Predictions of a model fitted to DFT for possibly hypothetical materials (not calculations)

Q: What does ML-r2SCAN give for Ba3RaGe2O8 (#164)?
A: The predicted change in the smallest direct energy gap per unit volumetric strain is -5.36 eV.

Task: estimate the ML-r2SCAN result for Li3PaF8 (#139).
Answer: predicted change in the smallest direct energy gap per unit volumetric strain -1.10 eV

Task: estimate the ML-r2SCAN result for holmium pyrogermanate (Ho2Ge2O7) (#11) (remark: 4f levels left out).
Answer: predicted change in the smallest direct energy gap per unit volumetric strain -3.55 eV

Task: estimate the ML-r2SCAN result for Nd2GeS5 (Pbam) (remark: 4f levels left out).
Answer: predicted change in the smallest direct energy gap per unit volumetric strain -0.20 eV

Q: What does ML-r2SCAN+U give for MgMoTaO6 (#15)?
A: The predicted change in the smallest direct energy gap per unit volumetric strain is 1.02 eV.

Q: What does ML-r2SCAN+rVV10 give for C8H20Cu3Mo2O14Se4 (P-1)?
A: The predicted change in the smallest direct energy gap per unit volumetric strain is 0.31 eV.

Task: estimate the ML-r2SCAN+U result for RbSmCoWO6 (#4) (remark: 4f levels left out).
Answer: predicted change in the smallest direct energy gap per unit volumetric strain 2.44 eV

Q: What does ML-r2SCAN+rVV10 give for Pt4Hf3S14 (#147)?
A: The predicted change in the smallest direct energy gap per unit volumetric strain is 2.07 eV.

Task: estimate the ML-r2SCAN result for LiMg2GeBS2 (#1).
Answer: predicted change in the smallest direct energy gap per unit volumetric strain 0.73 eV

Task: estimate the ML-r2SCAN+rVV10 result for CuZnGaTe3 (#14).
Answer: predicted change in the smallest direct energy gap per unit volumetric strain -2.30 eV

Task: estimate the ML-r2SCAN+rVV10 result for Sr2MnZnSe4 (#10).
Answer: predicted change in the smallest direct energy gap per unit volumetric strain -0.46 eV

Q: What does ML-r2SCAN give for ZnSn3Ge2S8 (C2/c)?
A: The predicted change in the smallest direct energy gap per unit volumetric strain is 2.77 eV.

Q: What does ML-r2SCAN give for Y4ScN5 (P31m)?
A: The predicted change in the smallest direct energy gap per unit volumetric strain is 2.03 eV.

Task: estimate the ML-r2SCAN+rVV10 result for RbP15 (P-1).
Answer: predicted change in the smallest direct energy gap per unit volumetric strain 1.87 eV

Q: What does ML-r2SCAN+rVV10 give for C5H4NiNO3P (#2)?
A: The predicted change in the smallest direct energy gap per unit volumetric strain is 1.16 eV.

Task: estimate the ML-r2SCAN+rVV10 result for NaZn2AlTe4 (#121).
Answer: predicted change in the smallest direct energy gap per unit volumetric strain -3.48 eV